compound & symmetry & functional & ħω_p [eV] \\
\hline
La2Cu3AgNi4 & C2/m & ML-r2SCAN & 2.99 \\
MnCPt2 & P4/mmm & ML-r2SCAN & 4.18 \\
trigonal Ag$_{4}$P$_{4}$W$_{3}$ & P$\bar{3}$m1, trigonal & ML-r2SCAN & 3.23 \\
GdRu2Al10 & Cmcm & ML-r2SCAN & 2.11 \\
tetragonal GaMg$_{2}$Y & P4/mmm, tetragonal & ML-r2SCAN & 4.87 \\
Fe6Zn5 & P63/m & ML-r2SCAN & 4.77 \\
Hf5BN3 & Cm & ML-r2SCAN & 3.65 \\
monoclinic Ag$_{7}$Ge$_{16}$HfPd$_{49}$Y$_{7}$ & P2$_{1}$/m, monoclinic & ML-r2SCAN & 2.66 \\
orthorhombic AgAu$_{2}$RhSr$_{8}$ & Cmme, orthorhombic & ML-r2SCAN & 2.18 \\
hexagonal HfInZn & P$\bar{6}$m2, hexagonal & ML-r2SCAN & 4.02 \\
orthorhombic Al$_{3}$Ir$_{2}$La & Cmcm, orthorhombic & ML-r2SCAN & 3.71 \\
trigonal Ir$_{2}$RuSi$_{2}$ & P$\bar{3}$m1, trigonal & ML-r2SCAN & 6.96 \\
trigonal Ni$_{5}$P$_{4}$PdSiTi$_{7}$ & P3, trigonal & ML-r2SCAN & 1.56 \\
Sc8Sn2Ge4BiAs & I-43m & ML-r2SCAN+rVV10 & 2.04 \\
Ta4V4Fe3Co6Cu3 & Pm & ML-r2SCAN & 2.16 \\
Au5In3 & Cmmm & ML-r2SCAN & 7.37 \\